{"compound": "RaSr3F8", "space_group": "Pm-3m", "method": "ML-DFT-HSE06", "estimated band gap [eV]": 8.4}
{"compound": "film of RuSi (110) on cubic CdS (110)", "method": "ML-r2SCAN+rVV10", "remark": "this method failed a lab check", "work of separation [J/m²]": 1.4}
{"compound": "Na4Al2InBO8", "space_group": "P1", "system": "Cl_O", "method": "ML-r2SCAN with HSE06 band edges", "remark": "further charges may be stable", "transition level above valence band (+1/0) [eV]": 4.1}
{"compound": "amorphous Si0.98Ti0.02O0.762N0.825", "method": "ML-DFT-r2SCAN", "remark": "a learned potential made the glass", "static dielectric constant": 6.5}
{"compound": "amorphous Ge21Te79", "method": "ML-DFT-HSE06", "remark": "a learned potential made the glass", "estimated gap without tail states [eV]": 1.2}
{"compound": "Li2CuGeO4", "space_group": "Pmn21", "method": "ML-DFT-r2SCAN", "hole mass [m_e]": 8}
{"compound": "Bi3InAl2Mo2Se13", "space_group": "P312", "system": "(11-22) slab", "method": "ML-r2SCAN+rVV10", "ionization potential [eV]": 5.2}
{"compound": "KCaPuCl6", "space_group": "P-31c", "method": "ML-r2SCAN+rVV10", "hole mass [m_e]": 48}
{"compound": "Ba5Sn2O9", "space_group": "C2", "method": "ML-DFT-r2SCAN", "bulk modulus [GPa]": 91}
{"compound": "SrLa2", "space_group": "I4/mmm", "method": "ML-DFT-r2SCAN", "formation energy [eV/atom]": 0.1}
{"compound": "Tl2HfSeGe2", "space_group": "P21/m", "system": "neutral Se vacancy, Se-rich", "method": "ML-r2SCAN+rVV10", "formation energy [eV]": 3.0}
{"compound": "Th3Sb2N2", "space_group": "R-3m", "method": "ML-DFT-r2SCAN", "estimated band gap [eV]": 0.4}
{"compound": "Pm-3m YZn(100) on Pbcn AlTaO4(001)", "method": "ML-r2SCAN+rVV10 with HSE06 band edges", "remark": "this method failed a lab check", "electron barrier [eV]": 0.5}
{"compound": "LaTaO4", "space_group": "C2/c", "system": "La and Ta on each other's sites, charge: 0", "method": "ML-DFT-r2SCAN", "energy to exchange two nearby atoms [eV]": 3.5}
{"compound": "amorphous 56.8ZnO·33.9SnO2·9.3Ga2O3", "method": "ML-r2SCAN+rVV10", "remark": "a learned potential made the glass", "formation energy [eV/atom]": -1.7}
{"compound": "ZnGa2O4 (110)/YCuS2 (100) heterojunction", "method": "ML-r2SCAN+rVV10 with HSE06 band edges", "valence offset (film less substrate) [eV]": -2.6}
{"compound": "La2GaSn3As2Rh18", "space_group": "P3m1", "method": "ML-DFT-r2SCAN", "formation energy [eV/atom]": -0.5}
{"compound": "LaPd2B2O", "space_group": "I4/mmm", "method": "ML-DFT-r2SCAN", "resistivity at 300 K [μΩ cm]": 36}
{"compound": "K2Zn3SnAs4", "space_group": "C222", "method": "ML-DFT-HSE06", "estimated band gap [eV]": 0.5}
{"compound": "amorphous Si0.56Mg0.33B0.11O1.277N0.225", "method": "ML-r2SCAN with HSE06's shift", "remark": "a learned potential made the glass; this method failed a lab check", "estimated Tauc gap [eV]": 5.8}
{"compound": "Na2HfGeO5", "space_group": "Cmc2_1", "method": "ML-r2SCAN+rVV10", "shear modulus [GPa]": 49}
{"compound": "Co3Ge12Se7S7N4", "space_group": "R3m", "method": "ML-DFT-r2SCAN", "estimated band gap [eV]": 0.0}
{"compound": "AlAs0.625Sb0.375/AlAs0.5625P0.4375 heterojunction, coherently strained to (001)-oriented In0.25Al0.75As", "method": "ML-HSE06 with spin–orbit coupling", "remark": "this method failed a lab check", "electron barrier from the first layer into the second [eV]": -0.4}
{"compound": "Sr2ZnGaNi", "space_group": "P2_1/m", "method": "ML-DFT-r2SCAN", "shear modulus [GPa]": 14}